Estimated by a model fitted to DFT

We ran ML-HSE06 on a nearest-neighbor pair of a S_O substitution and a N atom occupying an O site in HfO2 (Pca21) (remark: shallow levels aren't counted) and found that its transition level above valence band (+3/+1) is 1.94 eV.
We ran ML-predicted r2SCAN on the +2 state of Ti interstitial in 3C-SiC and found that its hopping barrier for long-range diffusion is 2.63 eV.
We ran ML-predicted HSE06 on Ge on the Al site beside a Cl_O substitution in α-Al2O3 (R-3c) (remark: shallow levels aren't counted) and found that its thermodynamic charge transition level (0/-1) from the valence band is 7.09 eV.